ML estimates for possibly hypothetical materials (not calculations):

## Ba3Cr2S6 (No. 167)
ML-r²SCAN results
remark: without LO-TO splitting
highest phonon wavenumber at q = 0 (without LO–TO splitting): 336 1/cm

## In0.125Al0.75Ga0.125As/Zn0.875Mg0.125S0.6875Te0.3125 heterostructure, coherently strained to (001)-oriented InP
ML-HSE06 + SOC results
remark: this method failed a lab check
VBO (In0.125Al0.75Ga0.125As relative to Zn0.875Mg0.125S0.6875Te0.3125): 0.25 eV

## Ca3AgUTe6 (R-3c), (11-20) surface, from the bulk band edges
ML-r2SCAN+rVV10 results
VBM depth below vacuum: 4.57 eV

## amorphous Si-Al-O-N (cation ratio Si:Al = 95:5, N/(N+O) = 0.24)
an ML model of a learned potential results
density (d): 2.48 g/cc

## ordered GaSb0.125As0.875 (No. 216), Ge_{As} defect
ML-r2SCAN with HSE06 band edges results
remark: further charges may be stable
acceptor ionization energy (0/−): 0.01 eV

## Ba0.5Pb0.5Hf0.75Ti0.25O3/BiScO3 heterostructure, coherently strained to (001)-oriented BaHf0.75Ti0.25O3
an ML model of a dielectric-dependent hybrid + SOC results
remark: this method failed a lab check
CBO (BiScO3 relative to Ba0.5Pb0.5Hf0.75Ti0.25O3): -0.11 eV

## As (arsenic) (No. 194), dilute Au dopant
ML-r²SCAN results
solution energy E_sol (elemental solute reference): 0.72 eV

## Na6AsO5Br (P31)
ML-r²SCAN results
effective mass of electrons: 0.45 m_0

## Hf2Zr4Al3Zn3Pt4Rh2 (No. 59)
ML-r²SCAN results
formation energy from the elements: -0.94 eV per atom

## crystalline HfNbN2 on amorphous SiO2
ML-r²SCAN results
remark: a learned potential made the glass
unrelaxed work of adhesion: 0.48 J m⁻²

## RuGa2 (No. 14), neutral Vac_{Ga} defect, Ga-rich chemical potentials
ML-r²SCAN results
E_form: 1.96 eV

## SrZn5Si6Ni9Ag6 (No. 11)
ML-r2SCAN, quasi-harmonic to first order results
α_V/3 at room temperature (r2SCAN): 15.3 10⁻⁶/K

## amorphous SiO2/HfO2 with a mixed-oxide dipole layer (75% Mg, 25% Be)
ML-r²SCAN results
remark: a learned potential made the glass; this method failed a lab check; the HfO2 is largely crystalline
V_th shift: -0.259 V

## single-layer Bi2Te3 on a HfSiS electrode
ML-r2SCAN+rVV10 with HSE06 band edges results
remark: this method failed a lab check
n-type Schottky barrier height: -0.31 eV

## Sr2CaSb2 (No. 14)
ML-r2SCAN+rVV10 results
effective mass of electrons: 1.15 m_0

## Li2PbSiS4 (P31m), (11-20) surface, from the bulk band edges
ML-HSE06 results
VBM depth below vacuum: 6.20 eV

## ordered K0.5Li0.5CuTe (No. 12), Li_{Cu} defect, at the chemical potential limit most favorable to the defect
ML-r2SCAN with HSE06 band edges results
remark: further charges may be stable
formation energy with the Fermi level at midgap: 0.02 eV

## Si3As2O9 (No. 217)
ML-HSE06 results
predicted electronic band gap: 6.40 eV

## CaCuZn6 (No. 36)
ML-r²SCAN results
resistivity ρ at 300 K: 17.6 μΩ-cm

## GaO (gallium(II) oxide) (No. 139)
ML-r2SCANh results
electronic contribution to the dielectric constant: 4.06

## ordered K0.25Rb0.75CeVO5 (No. 6)
ML-r²SCAN results
hole effective mass m_h*: 7.4 m_0

## amorphous Hf-Mg-B-O-N (cation ratio Hf:Mg:B = 78:15:7, N/(N+O) = 0.66)
ML-r²SCAN results
remark: a learned potential made the glass
static dielectric constant ε_0: 23.2

## Y4As2Se3 (P-3m1), (10-10) surface
an ML model of the study of adsorption in HSE06 (starting from r2SCAN's structures) results
oxygen adsorption energy calculated with the HSE06 hybrid functional: -0.12 eV

## amorphous As–Sb–Te–S (4 at.% As, 5 at.% Sb, 72 at.% Te and 19 at.% S)
ML-r2SCAN+D3 results
remark: a learned potential made the glass
predicted bandgap energy with band tails omitted: 0.94 eV